Estimates for ideal, clean interfaces

crystal & functional & remark & ideal work of separation [J/m²] \\
\hline
Fm-3m NbN(100) on Immm K2PtS2(001) & ML-predicted r²SCAN+rVV10 & this method failed a lab check: work of separation & 0.33 \\
Ibam Ba2ZnBi2(010) on P2/c ZnWO4(110) & ML-predicted r²SCAN+rVV10 & - & 1.09 \\
Fm$\bar{3}$m SrS(100) covered by Ia$\bar{3}$ Sc$_2$O$_3$(100) & ML-predicted r²SCAN+rVV10 & - & 0.82 \\
Pnnm CuSe$_2$(010) covered by Fm$\bar{3}$m Pt(100) & ML-predicted r²SCAN+rVV10 & - & 2.18 \\
Pm$\bar{3}$m HoHg(100) covered by P$\bar{3}$m1 Ag$_2$F(10$\bar{1}$0) & ML-predicted r²SCAN+rVV10 & - & 3.98 \\
I4/mmm Y$_2$BiO$_2$(001) covered by P$\bar{6}$m2 MoP(0001) & ML-predicted r²SCAN+rVV10 & - & 3.44 \\
Pm$\bar{3}$m KTaO$_3$(110) covered by Pbca PdSe$_2$(001) & ML-predicted r²SCAN+rVV10 & - & 0.37 \\
Fm-3m Ir2P(110) on R-3m SnSb2Te4(0001) & ML-predicted r²SCAN+rVV10 & this method failed a lab check: work of separation & 1.22 \\